Surrogate-model predictions for known or invented materials

Within an ML model of a dielectric-dependent hybrid + SOC, the β-AlGaO3/β-Ga2O3 interface, coherently strained to (−201)-oriented β-Al0.75In0.5Ga0.75O3 (remark: this method failed a lab check) is found to have a hole barrier from the first layer into the second of -0.15 eV. Within ML-r²SCAN+rVV10, Cd(0001) on YTaO4(010) (M′-fergusonite structure) (remark: this method failed a lab check) is found to have a work of separation of 0.41 J/m². rhombohedral Gd1 O3 V1 [R-3, no. 148] was studied in ML-r²SCAN+U (remark: without LO-TO splitting), where its highest zone-center phonon frequency equals 639 cm⁻¹. Within ML-r²SCAN+rVV10, 1L BiOI in contact with Sn(100) is found to have a unrelaxed work of separation of 0.30 J/m². Within ML-r²SCAN, orthorhombic Ag1 Eu4 Ga3 Mg1 Y3 [Pmn21, no. 31] is found to have a plasma frequency of 1.32 eV. a Hf2Pd contact on 6H-SiC(000-1) was studied in ML-r²SCAN, where its interface energy equals 1.17 J/m². Within ML-r²SCAN+U, triclinic As6 Fe4 O37 Ti9 [P-1, no. 2] is found to have a bulk modulus of 153 GPa. the In0.5Al0.5As0.875P0.125/In0.4375Ga0.5625As0.75Sb0.25 interface, coherently strained to (001)-oriented GaAs was studied in ML-HSE06 + SOC (remark: this method failed a lab check), where its electron barrier from the first layer into the second equals -0.41 eV. Within ML-r²SCAN+rVV10, silicon germanium hafnium titanium oxide glass (Si0.69Ge0.16Hf0.09Ti0.06O2) (remark: a learned potential made the glass) is found to have a Young's modulus of 62 GPa. tetragonal Ho5 Mg1 Se4(001) [I4/m, no. 87] was studied in ML-r²SCAN+rVV10, where its work function equals 3.01 eV. Within ML-r²SCAN, orthorhombic Al1 O13 Pb4 Sb1 Ta2 [Fdd2, no. 43] is found to have a mean lattice thermal conductivity with one isotope of each element at 300 K by the Boltzmann equation in r2SCAN of 1.04 W/(m K). Within ML-HSE, tetragonal Br2 F1 K1 [P4/mmm, no. 123] is found to have an estimated band gap of 2.50 eV. Within ML-r²SCAN, a BeCu contact on SiGe(110) is found to have an interface energy of 1.18 J/m². GeS3 [P1] was studied in ML-r²SCAN+rVV10, where its bulk modulus equals 15.6 GPa. Within ML-GGA-PBEsol, the (113) surface of Be13C5N2 [Amm2] is found to have a surface energy of 1.66 J/m². Within ML-r²SCAN+rVV10 with HSE06 band edges, monolayer SnO on Td-WTe2 (remark: this method failed a lab check) is found to have an electron barrier of 2.48 eV. Within ML-r²SCAN and r²SCAN+rVV10, monoclinic C11H13CuNO6 [P21, no. 4] is found to have an electronic permittivity of 2.87. Within ML-r²SCAN+rVV10, cubic Hf8 N1 Ti7 Y2 Zr14 [I-43m, no. 217] is found to have an estimated band gap of 0.00 eV. N on Se's site in LiAsSe2 [Cc] was studied in ML-r²SCAN with HSE06 band edges (remark: further charges may be stable), where its transition level above valence band (0/-1) equals 0.31 eV. Ca4Mn3Sn2Cl18 [R-3] was studied in ML-r²SCAN+U+rVV10, where its hole mass equals 6.9 m_e. Within an ML model of the study of a defect (r²SCAN, against HSE06's band edges), K on Ba's site in BaSnO2 [P21/c] (remark: further charges may be stable) is found to have a defect's formation energy in mid-gap, under the growth that favours it of -0.09 eV. Within ML-r²SCAN, rhombohedral Fe5 Re4 Si1(11-20) [R-3m, no. 166] is found to have a work function of 4.83 eV. Within ML-r²SCAN+U, the (110) surface of NiP3O9 [P-1] is found to have an ionization potential of 8.73 eV. Ge–Te–Se glass (48 at.% Ge, 28 at.% Te and 24 at.% Se) was studied in ML-r²SCAN+rVV10 (remark: a learned potential made the glass), where its density equals 5.19 g/cm³. Within ML-r²SCAN, Sb in Ag at 700 K is found to have a free energy of segregation to grain boundaries of -0.16 eV. Pm-3m TbZn(100) on P42/mnm ZnF2(101) was studied in ML-r²SCAN+rVV10 (remark: this method failed a lab check), where its work of separation equals 2.86 J/m². H_{i} in tetragonal Bi1 In2 Se4 [P4/nnc, no. 126] was studied in ML-DD-RSH-CAM (remark: further charges may be stable), where its transition level above valence band (+1/0) equals 1.61 eV. Within ML-r²SCAN+rVV10, trigonal P2 Pt3 S8(10-11) [P-3m1, no. 164] is found to have an ionization potential of 6.22 eV. Within ML-r²SCAN, amorphous SiO2/HfO2 with an oxide layer of 50% Ag and 50% Zr (remark: a learned potential made the glass; this method failed a lab check; the HfO2 is largely crystalline) is found to have a threshold shift of -0.677 V. orthorhombic Mn2 Si1(100) [Pnma, no. 62] was studied in ML-r²SCAN, where its work function equals 3.91 eV. Within ML-r²SCAN with HSE06 band edges, Nb3Pt on BeTe(110) (remark: this method failed a lab check) is found to have an electron barrier of 1.66 eV. Within ML-r²SCAN, orthorhombic Al1 Ga1 N2 S1 Zn1 [Cmc21, no. 36] is found to have a shear modulus of 78 GPa.